Surrogate-model predictions

At the ML-estimated r2SCAN+rVV10 level, P42/mnm TaO2(100) on P-3m1 BaMg2P2(0001) (remark: this method failed a lab check: work of separation) shows a work per unit area to separate the interface into two free surfaces of 0.81 J/m2.